Estimates from a network trained on simulations for possibly hypothetical materials

When a V2FeN(101) slab (#63) is calculated with ML-r2SCAN, the surface energy is 2.22 J/m2.
We ran ML-r²SCAN+U on Na4LiCo3O8 (C2/m) and found that its electron effective mass is 3.7 m_e.
We ran ML-r2SCAN on NiSc3O6 (P4212) (at 300 K) and found that its isotopically pure lattice thermal conductivity is 10.1 W/(m K).
We ran ML-r²SCANh on Ag23InBAs7S32 (#1) and found that its formation energy is -0.19 eV/atom.
We ran ML-r2SCAN on an isolated La solute atom in ω-Hf and found that its heat of solution from its element is 1.14 eV.
When a-Si0.82Ta0.18Ox is calculated with ML-r2SCAN (remark: a learned potential made the glass), the formation energy is -2.92 eV/atom.
When tetragonal AgAlS2(110) covered by trigonal Ta2C(0001) is calculated with ML-r²SCAN+rVV10 with HSE06 band edges (remark: this method failed a lab check), the electron barrier is 0.79 eV.
We ran ML-HSE06 on Sr-site Mn (MnSr) in SrCaCr2O8 (#119) (remark: further charges may be stable) and found that its transition level above valence band (0/-1) is 3.73 eV.
We ran ML-r2SCAN on Sc2CrAl3 (#160) and found that its predicted band gap is 0.00 eV.
We ran ML-r²SCAN+rVV10 on the RuO2(110)/WSe2 monolayer junction and found that its unrelaxed work of separation is 0.42 J/m².
We ran ML-r²SCAN with hybrid band edges on amorphous AlBN2 deposited on 3C-SiC (remark: a learned potential made the glass; this method failed a lab check) and found that its electron barrier is 2.27 eV.
When a-Ti0.47Te0.37Pb0.16 is calculated with ML-r²SCAN+rVV10 (remark: a learned potential made the glass), the formation energy is -0.33 eV/atom.
We ran ML-r2SCAN on CaSi on AlGaN2(0001) and found that its interface energy is 0.96 J/m².
We ran ML-r2SCAN on a neutral Zn monovacancy (VZn) in SrZn3Ge2 (#12) (under zinc-rich conditions) and found that its formation energy is 0.32 eV.
When LiCoC (P-3m1) is calculated with ML-HSE06, the formation energy is 0.11 eV/atom.
We ran ML-r²SCAN+D3 on a-S0.72Se0.13Ge0.1Sb0.05 (remark: a learned potential made the glass) and found that its formation energy is -0.04 eV/atom.
When W on Nb's site in CuNbS3 (Pnma) is calculated with ML-r²SCAN with HSE06 band edges (remark: further charges may be stable), the transition level above valence band (0/-1) is 0.96 eV.
We ran ML-r²SCAN and r²SCAN+rVV10 on Ba3Sc2O6 (I4/mmm) and found that its electronic permittivity is 4.08.
We ran ML-r2SCAN on Zn in the Au matrix (T = 900 K) and found that its free energy of segregation to grain boundaries is -0.19 eV.
We ran ML-HSE06 on a learned potential's paths on migration of the Mg vacancy in MgSi4 (#14) (ion charge: 2, path: the easiest) and found that its migration barrier is 0.79 eV.
We ran ML-r2SCAN on In2SnSe3 (#156) and found that its formation energy is -0.53 eV/atom.
We ran ML-r2SCAN on Mg2Er deposited on GaN(0001) and found that its interface energy is -1.16 J/m².
When the (101) surface of Fr2AsBr5 (I4mm) is calculated with ML-r²SCAN+D4, the surface energy is 0.14 J/m2.
When an AgAlW2O8(010) slab (#13) (from the bulk band edges) is calculated with ML-HSE06, the ionization potential is 7.09 eV.